Surrogate-model predictions

At the surrogate r2SCAN+rVV10 level, tetragonal WSi2(001) deposited on rhombohedral RbLuSe2(11-20) (remark: this method failed a lab check: work of separation) shows a work of interfacial separation of 0.9 J/m^2.
According to surrogate r2SCAN+rVV10, face-centered cubic Au(111) deposited on antifluorite K2S(110) (remark: this method failed a lab check: work of separation) has a work of interfacial separation of 0.8 J/m^2.